Estimated by a model fitted to DFT

compound, symmetry, case, functional, remark, result
alpha-quartz germania, -, H_i–Na_Ge, ML-estimated HSE06 hybrid DFT, shallow levels aren't counted, acceptor ionization energy (-1/0) 2.29 eV
calcium fluoride, Fm-3m, "Be–vacancy pair moving on the Ca sublattice, fluorite-type, 2- charge state", surrogate HSE06 hybrid DFT, -, migration barrier 1.4 eV
wurtzite aluminum nitride, -, Na_Al–Hf_Al, surrogate HSE06 hybrid DFT, -, E_bind for (Hf_Al-Na_Al)^-1 formed from Hf_Al^+1 + Na_Al^-2 (> 0 is attractive) 1.23 eV
Co, P63/mmc, "Sb migration by the vacancy mechanism, hcp, on Co's site, paired with a vacancy of Co", ML-estimated r2SCAN meta-GGA, -, migration barrier 0.89 eV
quartz (silicon dioxide), P3221, Zr_Si–Cd_Si, estimated HSE06 hybrid DFT, -, E_bind for (Cd_Si-Zr_Si)^-2 formed from Cd_Si^-2 + Zr_Si^0 (> 0 is attractive) -0.03 eV
monoclinic hafnia, P21/c, Cu_i–As_Hf, surrogate HSE06 hybrid DFT, shallow levels aren't counted, transition level ε(-4/-2) measured from the VBM 5.33 eV
magnesia, Fm-3m, Ga_Mg–C_O, ML-predicted HSE06 hybrid DFT, -, E_bind for (C_O-Ga_Mg)^-1 formed from C_O^-2 + Ga_Mg^+1 (> 0 is attractive) 2.3 eV
ceria (CeO2), Fm-3m, Sn on Ce's site next to interstitial C, estimated HSE06 hybrid DFT, -, E_bind for neutral defects (> 0 is attractive) 1.09 eV